These calculated values have been blurred a little, so none is exact

compound & system & method & E(+/0) - E$_{VBM}$ [eV] \\
\hline
alpha-aluminum oxide & Ti incorporated on the Al sublattice adjacent to Ca incorporated on the Al sublattice & approximate hybrid DFT (HSE06) & 0.5 \\